Estimated by a model fitted to DFT

Task: estimate the ML-HSE06 result for S on O's site next to Ti on Hf's site in HfO2 (Pca21).
Answer: pair binding energy (S_O(0) + Ti_Hf(0) → S_O–Ti_Hf(0)) 0.79 eV

Q: What does ML-estimated HSE06 give for La on Al's site next to Si on Al's site in θ-Al2O3?
A: The reaction energy gain for La_Al(+1) + Si_Al(+1) → La_Al–Si_Al(+2) is -0.15 eV.

Task: estimate the ML-estimated HSE06 result for Ti substituting for Ga in the first coordination shell of an extra Cr atom between lattice sites in wurtzite GaN (P63mc).
Answer: binding energy with the Fermi level at mid-gap -0.21 eV